Within ML-r2SCAN+rVV10, LaNaO12Si2Te2 in P312, #149 is found to have a predicted E_gap of 4.2 eV.

NaPZn in P4/nmm, #129 was studied in ML-HSE06 hybrid DFT, where its predicted E_gap equals 1.8 eV.

Bi8O29Te2W4 in P1, #1 was studied in ML-r2SCAN+U, where its K_0 equals 70 GPa.

Within ML-r2SCAN meta-GGA, a-Al2O3 with a largely disordered LaPt overlayer, with 7 O/nm² at the interface (remark: a learned potential made the glass) is found to have a W_sep (unrelaxed) of 2.9 J/m².

amorphous Ge73W27 oxide was studied in ML-r2SCAN+rVV10 (remark: a learned potential made the glass), where its E_form equals -1.9 eV atom⁻¹.

silicon aluminum oxide glass (Al/(Si+Al) = 0.16) was studied in an ML model of a learned potential, where its density ρ equals 2.2 g/cm^3.

The (111) surface of LaN in Fm-3m, #225 was studied in ML-r2SCAN+rVV10, where its ionization potential (IP) equals 2.5 eV.

InGaP (25% In)/InAlP (56.25% In), coherently strained to (001)-oriented Si was studied in ML-HSE06 + SOC (remark: this method failed a lab check), where its conduction band step from In0.25Ga0.75P to In0.5625Al0.4375P equals -0.2 eV.